Source of all values: a machine-learned model estimating the named method's output, not calculations or measurements. Some random noise has been added.

The binding energy (positive if they attract) (between neutral defects) for a Zr–C defect pair (Zr_i–C_As) in aluminium arsenide (AlAs), according to ML-predicted HSE06, is 2.00 eV.
Turning to a hafnium interstitial defect complexed with a vanadium interstitial defect in carbon (Fd3̄m), the ML-predicted HSE06 pair binding energy (energy released on pairing) for neutral pair from neutral constituents amounts to 5.00 eV.
The ML-predicted HSE06 functional places the complex binding energy for neutral defects (isolated defects minus complex) for a vanadium interstitial paired with Re at the Zn position in cubic ZnS at about 3.03 eV.
For a system consisting of the P-S pair (P_Sn–S_i) in cassiterite (SnO2), the ML-predicted HSE06 complex binding energy (neutral pair from neutral constituents, energy released on pairing) is 3.2 eV.
The short answer is that the ML-predicted HSE06 complex binding energy (positive if bound) for neutral pair from neutral constituents for the ruthenium-bismuth pair (Ru(Ga)–Bi(As)) in zinc-blende gallium arsenide is about 0.3 eV.
Estimated pairing energy (neutral defects, positive means attraction) for Si at the Sn position adjacent to an interstitial Cl atom in α-SnO (ML-predicted HSE06): 2.4 eV.
For an adsorbed Ta atom immediately neighbouring a single Al adatom in monolayer MoS2 (remark: all defects neutral), the ML-predicted HSE06 binding energy is about 2.1 eV.
The ML-predicted HSE06 value of the pairing energy for neutral defects (energy cost of separating the pair) for a Nb–Bi defect pair (Nb<sub>Al</sub>–Bi<sub>O</sub>) in rhombohedral LaAlO<sub>3</sub> is 2.52 eV.
Turning to a Te-on-F substitution adjacent to an As-on-F substitution in cubic calcium fluoride (Fm3̄m), the ML-predicted HSE06 pairing energy (neutral defects, isolated defects minus complex) amounts to 2.10 eV.
Our ML-predicted HSE06 estimate of the association energy for neutral pair from neutral constituents (positive = bound) for the (O_{i}–La_{Zr}) defect complex in monoclinic zirconium oxide (P21/c, #14) is 0.7 eV.
Entry for Co on the Ga site adjacent to a W interstitial in monoclinic gallium oxide: ML-predicted HSE06 pairing energy (energy released on pairing) for neutral pair from neutral constituents = 3.3 eV.
At the ML-predicted HSE06 level, the E_b (neutral defects, positive if bound) for the Re–Ni complex (Re_Al–Ni_i) in θ-Al2O3 (C2/m) is 1.7 eV.
Next is the nearest-neighbour configuration of H occupying one S site and Si occupying one S site in monolayer WS2, where ML-predicted HSE06 puts the neutral binding energy (referenced to the two isolated neutral defects, positive if pairing is favoured) at 1.0 eV.
For a complex of a Bi atom occupying a Mg lattice site and Li at an interstitial site in magnesium oxide, the E_b for neutral pair from neutral constituents (positive = bound) expected from ML-predicted HSE06 is 0.2 eV.
For a system consisting of a Sc_Si-Zn_i pair in 3C-SiC (#216), the ML-predicted HSE06 binding energy (positive if they attract) (between neutral defects) is about 2.54 eV.
